Surrogate-model predictions

1. orthorhombic W₂C(010) on rhombohedral B₆P(101̄1): ML-predicted r²SCAN+rVV10 (remark: this method failed a lab check: work of separation) W_sep 4.51 J/m²
2. rhombohedral Sb(0001) on cubic K₃AuO(110): ML-predicted r²SCAN+rVV10 (remark: this method failed a lab check: work of separation) W_sep 0.29 J/m²